Machine-learning estimates, not calculations

C (Fd3̄m, No. 227), Li–Lu defect pair (Liᵢ–Lu_C) by surrogate hybrid DFT (HSE06) -> binding energy (positive if they attract) (Lu_C(0) + Li_i(+1) → Lu_C–Li_i(+1)) 2.21 eV
SiC (P63mc), N migration by the vacancy mechanism, 4H, on Si's site, paired with a vacancy of Si, charge -3 by estimated DFT (r2SCAN) -> migration barrier 5.45 eV
baddeleyite (O₂Zr), Fe–Se defect pair (Feᵢ–Se_O) by ML-estimated hybrid DFT (HSE06) -> binding energy (positive if they attract) (Fermi level at mid-gap) 0.3 eV
2H-WSe2 (P63/mmc), La on W's site next to interstitial N by ML-predicted hybrid DFT (HSE06) (remark: shallow levels aren't counted) -> transition level above valence band (+2/+1) 0.05 eV
molybdenite (MoS₂) (P6₃/mmc, No. 194), Ta–Li defect pair (Ta_Mo–Li_Mo) by surrogate hybrid DFT (HSE06) -> binding energy (positive if they attract) (Li_Mo(-2) + Ta_Mo(-1) → Li_Mo–Ta_Mo(-3)) -0.68 eV
monoclinic HfO2 (P21/c), F on O's site next to Fe on Hf's site by estimated hybrid DFT (HSE06) (remark: shallow levels aren't counted) -> transition level above valence band (+2/+1) 0.42 eV
Al₂O₃ (R3̄c, No. 167), Co diffusing interstitially, corundum, charge state 0 by surrogate DFT (r2SCAN) -> migration barrier 1.74 eV
α-Ge, C–Sr defect pair (Cᵢ–Sr_Ge) by surrogate hybrid DFT (HSE06) -> binding energy (positive if they attract) (Sr_Ge(0) + C_i(0) → Sr_Ge–C_i(0)) 1.37 eV
diamond cubic Si (Fd3̄m, No. 227), Co–Pd defect pair (Coᵢ–Pd_Si) by ML-estimated hybrid DFT (HSE06) -> binding energy (positive if they attract) (Fermi level at the conduction band's bottom) 1.17 eV
bixbyite In₂O₃ (Ia3̄, No. 206), K–Ga defect pair (K_In–Ga_In) by surrogate hybrid DFT (HSE06) (remark: shallow levels aren't counted) -> transition level above valence band (0/-1) 0.99 eV
beta-N₄Si₃, Mn–I defect pair (Mnᵢ–I_N) by estimated hybrid DFT (HSE06) (remark: shallow levels aren't counted) -> transition level above valence band (+2/+1) 2.87 eV
wurtzite AlN, Ti–Mn defect pair (Ti_Al–Mn_Al) by ML-hybrid DFT (HSE06) -> binding energy (positive if they attract) (between neutral defects) 2.04 eV